Neural-network predictions for materials that may not exist (not simulated directly).

- Hf3TaC4O16(110) surface (I-42d, No. 122), from the bulk band edges: ML-hybrid DFT (HSE06) IP 5.80 eV
- γ-AgI(110) covered by monoclinic As2Te3(100), fit 3: ML-r2SCAN+rVV10 with HSE06 band edges valence band discontinuity ΔEv (positive if higher in the film) 0.56 eV